Machine-learning estimates, not calculations

Q: What does estimated r2SCAN+rVV10 give for Pnma ZrPtGe(101) on Pm-3m Ti3AlN(100)?
A: The work of interfacial separation is 3.26 J/m2.